These calculated values have been blurred a little, so none is exact

{"compound": "ordered Hf0.5Zr0.5O2", "space_group": "No. 7", "system": "complex of N substituting for O and Ta substituting for Hf, an ordered alloy", "method": "approximate HSE06", "remark": "some electrons of N_O–Ta_Hf(-4) may be the host's own; some electrons of N_O–Ta_Hf(-5) may be the host's own; N_O–Ta_Hf(-5) may not be converged", "(4−/5−) CTL above the VBM [eV]": 5.6}
{"compound": "monoclinic HfO2", "space_group": "No. 14", "system": "complex of Ti substituting for Hf and Y substituting for Hf", "method": "approximate HSE06", "remark": "the host may rearrange around Ti_Hf–Y_Hf(+1)", "(+/0) CTL above the VBM [eV]": 0.41}
{"compound": "4H-SiC", "system": "complex of Cl substituting for C and a Si-on-C antisite defect", "method": "approximate HSE06", "acceptor ionization energy (0/−) [eV]": 2.99}
{"compound": "beta-Ga2O3", "space_group": "C2/m", "system": "F on O's site next to Ti on Ga's site", "method": "approximate HSE06", "(2+/+) CTL above the VBM [eV]": 2.63}